Q: What does ML-r²SCAN+U give for the rhombohedral GdAcB2O6(10-14) surface (space group R-3)?
A: The E_vac − E_VBM is 5.95 eV.

Task: estimate the ML-r²SCAN with hybrid band edges result for the Ba0.8Zr0.2O1.2/1L-MoTe2 heterojunction (remark: a learned potential made the glass; this method failed a lab check).
Answer: CBM of Ba0.8Zr0.2O1.2 relative to MoTe2 2.68 eV

Task: estimate the ML-r2SCAN meta-GGA result for tetragonal Ga4Zn4VTi3 (space group P-421m).
Answer: formation energy from the elements -0.35 eV/atom

Task: estimate the ML-r2SCAN meta-GGA result for In and Mg on each other's sites in BaMgIn3 (space group I-4m2) (charge: 0).
Answer: ΔE for site exchange of a nearby atom pair 0.12 eV